Estimates, from a fitted model

ML-estimated compression modulus [GPa]:
Cu2Sn | 103
Li15Ge4 (I-43d) | 28.6
Zn₄P₂O₉ | 73
CoTlS2 | 52
Sr3Tm4O9 | 120
BaW₂O₅ | 132
C6SO6 | 11.2
Ca₄Ge₂O₇(OK)₂ | 73
Cr2Fe3Cl8 | 21.6
Cs₅TeBr₉ | 11.1
La0.3Ca0.7MnO3 | 178
Pr₀.₆₁Nd₀.₃₉Al₂ | 76
orthorhombic OsSi₂ (#59) | 225
tetragonal BClO (#129) | 11.1
CsFe₂ZnF₈ | 63
Cr₃Sn₇ | 68
ReHO₄ | 18.9
MnAsIr | 144
Al₀.₈Fe₆.₃₂W₀.₈₇₁₂Mn₀.₀₀₈₈ | 174
Ba₂Bi₂O₂S₃ | 43.0
PdOs4 (P63/mmc) | 341
Sr₂MgRuO₆ | 150
Ti₂GaGe | 121
ZrBiS | 70
AgNi₂NO₅ | 92
MnP₀.₆As₀.₄Se₃ | 32.8
GaP₀.₇₅B₂.₂₅ | 139
Sb₂Mo | 120
Ni₂Mo₃C₀.₄₆N₀.₅₄ | 340
AlZn | 78
NdAgDy₂ | 47.3
EuO₂ | 167